Estimates for ideal, clean interfaces

BP(100) [F4̄3m]/CuSbS₂(001) [Pnma] stack; surrogate r2SCAN+rVV10; ideal work of separation 1.61 J/m²
GaP(110) [F4̄3m]/KBr(100) [Fm3̄m] stack; surrogate r2SCAN+rVV10; ideal work of separation 0.23 J/m²
Ca₃BiN(110) [Pm3̄m]/KTaO₃(110) [Pm3̄m] stack; surrogate r2SCAN+rVV10; ideal work of separation 0.94 J/m²
Pb(111)/SrF₂(110) interface; surrogate r2SCAN+rVV10 (remark: this method failed a lab check: a work of adhesion's change between two substrates); ideal work of separation 0.33 J/m²
Fm-3m Ca(110) on Pnma CaZrO3(010); surrogate r2SCAN+rVV10 (remark: this method failed a lab check: work of separation); ideal work of separation 1.43 J/m²
I4/mmm ZrH2(101) on P4/mmm Ba2Nb5O9(001); surrogate r2SCAN+rVV10; ideal work of separation 1.72 J/m²
Y₃Ge₅(001) [Fdd2]/Ir₃Ge₇(100) [Im3̄m] stack; surrogate r2SCAN+rVV10; ideal work of separation 1.95 J/m²
Ce(001)/ZnTiO₃(101̄4) interface; surrogate r2SCAN+rVV10 (remark: this method failed a lab check: a work of adhesion's change between two substrates); ideal work of separation 2.29 J/m²
LaNi₂(100) [Fd3̄m]/ZnO(101̄0) [P6₃mc] stack; surrogate r2SCAN+rVV10 (remark: this method failed a lab check: work of separation); ideal work of separation 2.23 J/m²
P6/mmm HfB2(10-11) on P6/mmm YCu5(10-10); surrogate r2SCAN+rVV10; ideal work of separation 2.85 J/m²
Ru(0001) [P6₃/mmc]/Ba₃SnO(110) [Pm3̄m] stack; surrogate r2SCAN+rVV10; ideal work of separation 1.69 J/m²
F-43m VFeSb(100) on I-4 ZnIn2Se4(100); surrogate r2SCAN+rVV10; ideal work of separation 1.7 J/m²
Cu(100) [Fm3̄m]/RuS₂(100) [Pa3̄] stack; surrogate r2SCAN+rVV10 (remark: this method failed a lab check: work of separation); ideal work of separation 1.94 J/m²
ScSi(010) [Cmcm]/YPt₂(100) [Fd3̄m] stack; surrogate r2SCAN+rVV10; ideal work of separation 2.88 J/m²
PdCoO₂(011̄5) [R3̄m]/NbB(010) [Cmcm] stack; surrogate r2SCAN+rVV10; ideal work of separation 4.25 J/m²
TiRu(100) [Pm3̄m]/BaMoO₄(001) [I4₁/a] stack; surrogate r2SCAN+rVV10 (remark: this method failed a lab check: work of separation); ideal work of separation 2.34 J/m²
TeO₂(101) [P4₁2₁2]/BaGeO₃(001) [P2₁2₁2₁] stack; surrogate r2SCAN+rVV10; ideal work of separation 0.61 J/m²
Na(110) [Im3̄m]/Ga₂O₃(101̄1) [R3̄c] stack; surrogate r2SCAN+rVV10 (remark: this method failed a lab check: work of separation); ideal work of separation 1.48 J/m²
HfSi(001) [Pnma]/AlTi₄N₃(0001) [P6₃/mmc] stack; surrogate r2SCAN+rVV10; ideal work of separation 3.95 J/m²
ZrTe(101̄1) [P6̄m2]/ZrB₁₂(110) [Fm3̄m] stack; surrogate r2SCAN+rVV10; ideal work of separation 3.47 J/m²
Ti₂AlC(0001) [P6₃/mmc]/YH₂(110) [Fm3̄m] stack; surrogate r2SCAN+rVV10; ideal work of separation 1.89 J/m²
DyCl₃(001) [Cmcm]/YScO₃(001) [Pnma] stack; surrogate r2SCAN+rVV10; ideal work of separation 0.9 J/m²
PtCoO₂(0001) [R3̄m]/NdPdBi(110) [F4̄3m] stack; surrogate r2SCAN+rVV10 (remark: this method failed a lab check: work of separation); ideal work of separation 3.95 J/m²
FeRh(110) [Pm3̄m]/V₃B₂(201) [P4/mbm] stack; surrogate r2SCAN+rVV10; ideal work of separation 5.03 J/m²